Neural-network predictions for possibly hypothetical materials.

compound	symmetry	theory	remark	estimated band gap [eV]
K1 Nd2 S3	No. 194	ML-HSE06 hybrid DFT	4f levels left out	0.00